Machine-learning estimates, not calculations

surrogate r²SCAN predicts that vacancy-assisted diffusion of substitutional Sn on Ti sites in rocksalt TiC has a migration barrier of 5.31 eV. surrogate HSE gives the Hf-P pair (Hf<sub>Ga</sub>–P<sub>O</sub>) in beta-Ga<sub>2</sub>O<sub>3</sub> (C2/m, #12) (remark: shallow levels aren't counted) a transition level ε(4+/6+) measured from the VBM of 1.15 eV. ML-HSE gives Be on Ge's site next to P on Ge's site in α-quartz GeO2 (P3121) an E<sub>b</sub> for neutral defects (positive means attraction) of 4.25 eV. ML-predicted HSE predicts that the Ge-Mg pair (Ge<sub>Sr</sub>–Mg<sub>Sr</sub>) in tetragonal SrTiO<sub>3</sub> has an E<sub>b</sub> for neutral defects (positive means attraction) of 0.08 eV.